# Output of a DFT surrogate for real and hypothetical materials

tetragonal Ir5Pt2Zn (I4/mmm, #139) by ML-r2SCAN meta-GGA => interband part of Im ε(ω) at a photon energy of 0.75 eV 121
Ba2BiMnO6 (Fm-3m) by ML-r2SCAN+U => interband part of Im ε(ω) at a photon energy of 0.75 eV 5.1
rhombohedral AlBa2Sc3 (R-3m, #166) by ML-r2SCAN meta-GGA => interband part of Im ε(ω) at a photon energy of 0.75 eV 41.1
tetragonal CoCuNiSc (I-4m2, #119) by ML-r2SCAN meta-GGA => interband part of Im ε(ω) at a photon energy of 0.75 eV 36.4